{"formula": "Na2YGaO4", "sg": "P-3m1", "case": "(10-10) surface, from the bulk band edges", "xc": "ML-HSE06", "E_vac − E_CBM [eV]": 0.87}
{"formula": "Sr5MnP4", "sg": "Cm", "case": "temp. 300 K", "xc": "ML-r2SCAN", "4ph percentage of the scattering rate of heat-carrying modes": 7.6}